Machine-learning estimates, not calculations

ferroelectric orthorhombic HfO2, C_Hf-Si_Hf pair; ML-predicted HSE06 (remark: shallow levels aren't counted); transition level above valence band (-2/-4): 4.99 eV
cuprite Cu2O, substitutional Zr on the Cu site and a vacancy left by a missing Cu atom on neighbouring sites; surrogate HSE06; fixed-charge binding energy (q = 0): 0.97 eV
diamond cubic Si (Fd-3m), complex of Pd at a Si site and Sn in place of one Si atom; ML-HSE06; binding energy, neutral complex from neutral partners: 0.24 eV
wurtzite GaN, Mg on Ga's site next to interstitial Mn; ML-estimated HSE06 (remark: shallow levels aren't counted); transition level above valence band (+1/0): 2.21 eV
bulk hexagonal BN, C_N-Ga_N complex; ML-predicted HSE06; binding energy of the pair in charge state -2: -0.49 eV
zinc-blende GaAs (F-43m), complex of a Si_Ga substitution and a Cr_i interstitial; surrogate HSE06; energy released by the reaction Si_Ga(+1) + Cr_i(+1) → Si_Ga–Cr_i(+2): -0.25 eV
4H-SiC, Cl dopant on a C site adjacent to a vanadium dopant on a C site; ML-estimated HSE06 (remark: shallow levels aren't counted); transition level above valence band (0/-1): 2.89 eV
zinc-blende ZnTe, F_Te with a neighbouring V_Te [+1]; surrogate HSE06; migration energy: 2.01 eV
w-AlN, As_Al-S_N complex; surrogate HSE06; neutral complex dissociation energy: 1.69 eV
anatase TiO2, B on Ti's site next to interstitial H; estimated HSE06 (remark: shallow levels aren't counted); +1/0 thermodynamic level (from VBM): 0.78 eV
orthorhombic Si2N2O, Al at a site normally held by Si next to a single As atom replacing O; ML-estimated HSE06; Fermi-level-dependent binding energy at the valence band's top: 3.15 eV
zinc-blende SiGe, P on Ge's site next to interstitial Cr, an ordered alloy; surrogate HSE06 (remark: shallow levels aren't counted); ε(+2/+1) − E_V: 0.33 eV
CuAu-I ordered InGaAs2, Ta_In substitution next to a manganese interstitial, an ordered alloy; estimated HSE06; binding energy evaluated at the valence band's top: -0.45 eV
θ-Al2O3, +1 state of the Bi interstitial; estimated r2SCAN; hopping barrier for long-range diffusion: 0.74 eV
baddeleyite (ZrO2), Si substituting for O beside substitutional Al on the Zr sublattice; surrogate HSE06 (remark: shallow levels aren't counted); transition level above valence band (+1/-1): 3.47 eV
quartz-type GeO2, indium in place of one germanium atom paired with phosphorus on the germanium site; ML-estimated HSE06; E_B (neutral): 5.42 eV
zircon, ZrSiO4, complex of one Y atom in place of a host Zr atom and substitutional Be on the Si site at nearest-neighbour separation; estimated HSE06; energy gain upon Be_Si(+1) + Y_Zr(0) → Be_Si–Y_Zr(+1): 0.95 eV
zinc-blende GaSb, F atom at an interstitial site in charge state -1; ML-estimated r2SCAN; activation energy for migration: 0.9 eV
β-Ga2O3, substitutional Ca on the Ga sublattice next to Te replacing an O atom; surrogate HSE06; neutral-state association energy: 1.4 eV
quartz (SiO2) (P3221), complex of an interstitial H atom and Al on the Si sublattice at nearest-neighbour separation; ML-HSE06; binding energy with the Fermi level at the valence band's top: 0.33 eV
bixbyite In2O3 (Ia-3), C_i defect as a nearest neighbour of the Co interstitial; ML-HSE06 (remark: shallow levels aren't counted); +5/+3 ionization level above the VBM: 1.26 eV
Hf0.5Zr0.5O2 in hafnia's polar orthorhombic form, with Hf and Zr in alternate (001) planes, complex of Ga in place of one Hf atom and substitutional Ge on the Hf sublattice; ML-estimated HSE06; pair binding energy at total charge 0: 0.41 eV
germanium, Pd on Ge's site next to a vacancy of Ge; ML-HSE06; binding energy (Fermi level at the conduction band's bottom): 1.33 eV
fluorite CaF2, oxygen atom at an interstitial site beside an Al_Ca substitution; ML-predicted HSE06; binding energy (positive if they attract) (Fermi level at the conduction band's bottom): 0.07 eV